Rough figures, taken from calculations and perturbed at random

crystal	space group	system	functional	remark	result
wurtzite GaN	-	Mn on Ga's site next to a vacancy of Ga	approximate HSE06	-	transition level above valence band (-2/-3) 2.62 eV
monoclinic HfO2	-	complex of Lu replacing a Hf atom and Sr substituting for Hf	approximate HSE06	the host may rearrange around Lu_Hf–Sr_Hf(-1)	-1/-3 level, VBM-referenced 1.48 eV
wurtzite AlN	P63mc	interstitial H beside a missing N atom	approximate HSE06	the atom fills the vacancy	thermodynamic charge transition level (+2/0) from the valence band 3.06 eV